Surrogate-model predictions

ML-HSE06 run on low quartz (silica), Be-on-Si substitution paired with a N-on-O substitution (remark: shallow levels aren't counted) finished: (−1/−2) double acceptor level above the valence band = 4.77 eV
ML-HSE06 run on HfZrO4 (HZO) (Pc, no. 7), Ca-on-Zr substitution paired with a vacant O site, alloy with ordered site occupancy finished: complex binding energy for neutral defects (energy cost of separating the pair) = 6.7 eV
surrogate HSE06 run on 3C-SiC (F-43m), Cl on C's site next to Pt on C's site finished: complex binding energy for Cl(C)^{+1} + Pt(C)^{-1} ⇌ (Cl(C)–Pt(C))^{0} (energy cost of separating the pair) = 1.68 eV
estimated HSE06 run on diamond (carbon), P on a lattice site paired with a K interstitial finished: complex binding energy for P(C)^{+1} + K(i)^{+1} ⇌ (P(C)–K(i))^{+2} (energy cost of separating the pair) = -1.4 eV